Estimated by a model fitted to DFT

With surrogate r2SCAN+rVV10, we obtain for hexagonal YCu$_5$(0001) with a cubic ScB$_{12}$(111) overlayer a work of separation of 5.3 J/m².

With surrogate r2SCAN+rVV10, we obtain for tetragonal ZrH$_2$(101) with a hcp Lu(0001) overlayer a work of separation of 2.3 J/m².

With surrogate r2SCAN+rVV10, we obtain for orthorhombic Bi$_2$SiO$_5$(100) with a tetragonal BaSrTi$_2$O$_6$(100) [perovskite (110)] overlayer a work of separation of 1.3 J/m².

Calculations on cubic MgS(100) with a rhombohedral NaInS$_2$(10$\bar{1}$4) overlayer with surrogate r2SCAN+rVV10 yield a work of separation of 0.3 J/m².

Calculations on hexagonal Zr(10$\bar{1}$1) with a hexagonal Mg(10$\bar{1}$1) overlayer with surrogate r2SCAN+rVV10 yield a work of separation of 2.5 J/m².

Calculations on Fd-3m LaPt2(111) on P-3m1 HfS2(0001) with surrogate r2SCAN+rVV10 (remark: this method failed a lab check: work of separation) yield a work of separation of 1.5 J/m².

Calculations on Pm-3m MgAg(110) on P42/mnm TiO2(110) with surrogate r2SCAN+rVV10 (remark: this method failed a lab check: work of separation) yield a work of separation of 1.5 J/m².

With surrogate r2SCAN+rVV10, we obtain for rhombohedral NaLuS$_2$(0001) with a monoclinic Y$_2$Si$_2$O$_7$(110) overlayer a work of separation of 0.7 J/m².